{"compound": "Bi1 Pd2 Sn1", "space_group": "C222", "method": "ML-r²SCAN", "formation energy [eV atom⁻¹]": -0.4}
{"compound": "I8 Na4 Pa3 Zr1", "space_group": "R-3m", "method": "ML-r²SCAN", "formation energy [eV atom⁻¹]": -1.0}
{"compound": "BaLiCuO5", "space_group": "Ama2", "method": "ML-r2SCAN+rVV10", "formation energy [eV atom⁻¹]": -1.4}
{"compound": "Sn53 Y1", "space_group": "F-43m", "method": "ML-r²SCAN", "formation energy [eV atom⁻¹]": 0.0}